Estimates from a network trained on simulations for real and hypothetical materials.

- TaC(100)/1L-Bi2Se3: ML-r²SCAN+rVV10 with HSE06 band edges (remark: this method failed a lab check) Ec − EF at the interface -0.89 eV
- bilayer Li2Sn(OH)6: ML-r²SCAN+rVV10 (remark: this method failed a lab check) work of separation W_sep 0.463 J m⁻²
- C12H16N2O12 in No. 2: ML-HSE06, on the structure from r²SCAN optical dielectric constant ε∞ calculated with HSE06 2.63
- C10H16MnO9S(10-1) in No. 4, from the bulk band edges: ML-HSE06 ionization potential (IP) 5.82 eV
- amorphous Ge78Y22 oxide: ML-r2SCAN (remark: a learned potential made the glass) per-atom formation energy -2.41 eV/atom
- Ni8Si8HTe8 in R3m, (01-15) surface: ML-r2SCAN vacuum work function 4.69 eV
- a-Sb12Te34S48Se6: ML-r²SCAN+rVV10 (remark: a learned potential made the glass) energy of formation ΔEf 0.05 eV/atom
- BaCu/a-ZrO2, with 4.5 interfacial O atoms per nm²: ML-r2SCAN (remark: a learned potential made the glass) work of separation W_sep without relaxation 2.87 J m⁻²
- Li5Mg2GaN4 in No. 121: ML-r2SCAN high-frequency dielectric constant ε∞ (r2SCAN) 4.71
- KTbGeS4 in No. 4: ML-HSE06 ε∞ 4.41
- CsPuIrO6 in No. 12: ML-r2SCAN bulk elastic modulus 56 GPa
- strontium chloride(110) in No. 136: ML-r2SCAN ionization potential (IP) 7.55 eV
- Ge2S5 in No. 15: ML-HSE06+D3 predicted band-gap energy 2.86 eV
- V-phase Sc2AlSi2(100): ML-r2SCAN vacuum work function 4.18 eV
- TaPd2/ZnSe(110) metal-semiconductor junction: ML-r2SCAN specific interfacial energy 1.05 J m⁻²
- amorphous Si65Ta27V8 oxynitride with 30% N: ML-r2SCAN (remark: a learned potential made the glass) per-atom formation energy -2.25 eV/atom
- BaTlNiBiO6 in No. 16: ML-r2SCAN CBM effective mass 0.31 mₑ
- BiMgTaO6 in No. 113: ML-r²SCAN+rVV10 shear modulus of elasticity 85 GPa
- a-Si72H28 (density 2.056 g/cm³): ML-r²SCAN+rVV10 (remark: a learned potential made the glass) energy of formation ΔEf 0.22 eV/atom
- SrMn2AsB2 in No. 2: ML-r2SCAN bulk elastic modulus 73 GPa
- Ba2LaF7(001) in No. 14: ML-r2SCAN surface energy 0.52 J m⁻²
- C4H12I5N in C2/c, (100) surface, from the bulk band edges: ML-HSE06 ionization potential (IP) 5.75 eV
- amorphous 62CaO–38SiO2 (mol%): ML-r²SCAN+rVV10 (remark: a learned potential made the glass) energy of formation ΔEf -3.24 eV/atom
- crystalline HfAlC2/a-Al2O3: ML-r2SCAN (remark: a learned potential made the glass) work of separation W_sep without relaxation 2.94 J m⁻²